Learned estimates of DFT results for materials that may not exist (not simulated directly)

Calculations on YGa2Ge (space group No. 123) with ML-r²SCAN yield a plasma frequency of 7.42 eV.
Calculations on Mn3Sc3S8 (space group R-3m) with ML-r²SCAN yield a plasma frequency of 1.21 eV.